Estimated by a model fitted to DFT

At the estimated r²SCAN+rVV10 level, OsP2(010)/CaZn2P2(10-11) shows an interfacial work of separation of 0.82 J m-2.
At the estimated r²SCAN+rVV10 level, NdPt2(110)/LaGa2(0001) shows an interfacial work of separation of 3.08 J m-2.
At the estimated r²SCAN+rVV10 level, Bi(01-12)/Li(110) shows an interfacial work of separation of 1.4 J m-2.
According to estimated r²SCAN+rVV10, cubic SrZrO3(110)/ZrS3(001) has an interfacial work of separation of 0.42 J m-2.
According to estimated r²SCAN+rVV10, Pm-3m VTc(110) on Fm-3m TaC(100) has an interfacial work of separation of 3.77 J m-2.
At the estimated r²SCAN+rVV10 level, I41md NbAs(001) on Im-3m Li(100) shows an interfacial work of separation of 2.56 J m-2.
According to estimated r²SCAN+rVV10, ZnGa2O4(100)/Ba2BiSbO6(01-12) has an interfacial work of separation of 1.92 J m-2.
According to estimated r²SCAN+rVV10, MgPd(111)/BaAgP(0001) (remark: this method failed a lab check: work of separation) has an interfacial work of separation of 1.05 J m-2.
At the estimated r²SCAN+rVV10 level, MnO2(100)/B(11-20) shows an interfacial work of separation of 3.24 J m-2.
At the estimated r²SCAN+rVV10 level, Hf3AlN(010)/LaCuO3(11-20) shows an interfacial work of separation of 6.54 J m-2.
According to estimated r²SCAN+rVV10, LaSF(001)/NdSF(001) has an interfacial work of separation of 1.32 J m-2.
According to estimated r²SCAN+rVV10, Fd-3m LaNi2(100) on Cmcm ZrSi2(001) has an interfacial work of separation of 2.99 J m-2.
According to estimated r²SCAN+rVV10, I4/mmm SrGa4(112) on Im-3m Na(100) has an interfacial work of separation of 0.79 J m-2.
According to estimated r²SCAN+rVV10, Cr5B3(001)/Li(100) has an interfacial work of separation of 2.54 J m-2.
At the estimated r²SCAN+rVV10 level, CaBr2(110)/La4Ti3O12(0001) shows an interfacial work of separation of 0.32 J m-2.
At the estimated r²SCAN+rVV10 level, Ru(0001)/SmRh(111) shows an interfacial work of separation of 3.67 J m-2.